## cubic YIr2(111) contact to trigonal PbSb2O6(10-11)
ML-r2SCAN+rVV10 with HSE06 band edges results
remark: this method failed a lab check
φBn: 0.44 eV

## I-42d CuGaS2(101) on I4/mmm Ba2ZrS4(001)
ML-r2SCAN+rVV10 with HSE06 band edges results
VBM of CuGaS2 relative to Ba2ZrS4: 0.51 eV

## hafnium in P63/mmc, dilute limit of Te doping
ML-r²SCAN results
impurity solution energy relative to its pure element: -0.29 eV

## Pd2Bi in I4/mmm
ML-r2SCAN+rVV10 results
shear modulus μ: 22.2 GPa

## RbKTl2Te4 in I422
ML-HSE results
predicted energy band gap: 0.77 eV

## La2Pt2Sn3 in Cmcm
ML-r²SCAN results
bulk modulus K: 91 GPa

## Sc-ended ScB2(0001) covered by Cu3Au(111)
ML-r2SCAN+rVV10 results
remark: this method failed a lab check
interface separation energy: 3.52 J/m2

## monolayer InSe/As(01-12) interface
ML-r2SCAN+rVV10 results
work of adhesion W_adh for rigid separation: 0.28 J/m2

## Bi2OS2 in P4/nmm, F_S center
ML-r2SCAN+rVV10 with HSE06 band edges results
remark: further charges may be stable
charge-state transition level (+1/0) referenced to the VBM: 1.27 eV

## Ga2AsP(001)/Cr3Ge interface
ML-r²SCAN results
interfacial energy per unit area (γ_int): 1.66 J/m2

## Ca4HfO6 in R-3c, temperature: 300 K
ML-r2SCAN+U results
κ_lat without phonon-isotope scattering: 2.13 W/(m·K)

## AlSb/InAs0.1875P0.8125 on GaAs(001)
ML-HSE06 + SOC results
remark: this method failed a lab check
CBM of InAs0.1875P0.8125 relative to AlSb: -0.20 eV